# Properties predicted by machine learning for known or invented materials (not simulated directly)

Crystal, Space group, Functional, Electron work function [eV]
Zr7Ta(112) surface, P4/mmm, ML-r²SCAN, 3.91